Calculated results with some random noise added

Calculations on an As–P defect pair (AsC–PC) in diamond (carbon) with approximate DFT-HSE06 (remark: As_C–P_C(0) has rearranged away from the named sites; the host may rearrange around As_C–P_C(0)) yield an ε(2+/0) − E$_{v}$ of 2.99 eV.
Calculations on La on Zr's site in monoclinic ZrO2 [P21/c] with approximate DFT-HSE06 yield an acceptor ionization energy (0/-) of 1.21 eV.
With approximate DFT-HSE06, we obtain for a C atom occupying a N lattice site (CN) in wurtzite aluminum nitride (remark: C_N(+5) may not be converged; C_N(+4) may not be converged) an ε(5+/4+) − E$_{v}$ of -0.21 eV.
Calculations on a C–W defect pair (CO–WHf) in monoclinic hafnia [P2$_{1}$/c, no. 14] with approximate DFT-HSE06 (remark: some electrons of C_O–W_Hf(-4) may be the host's own; C_O–W_Hf can rearrange into a lower defect) yield an ε(3-/4-) − E$_{v}$ of 5.63 eV.
With approximate DFT-HSE06, we obtain for B on Ga's site next to O on As's site in zinc-blende GaAs [F-43m] an ε(+/-) − E$_{v}$ of 1.18 eV.
With approximate DFT-HSE06, we obtain for a P–C defect pair (P$_{\mathrm{Si}}$–C$_{\mathrm{i}}$) in c-silicon an acceptor ionization energy (0/-) of 0.64 eV.
Calculations on a N–H defect pair (N$_{\mathrm{O}}$–H$_{\mathrm{i}}$) in B1 magnesium oxide with approximate DFT-HSE06 (remark: N_O–H_i(+4) may not be converged) yield an ε(4+/+) − E$_{v}$ of 0.32 eV.
Calculations on a N–vacancy defect pair (NB–VB) in hexagonal boron nitride with approximate DFT-HSE06 yield an ε(+/0) − E$_{v}$ of 1.82 eV.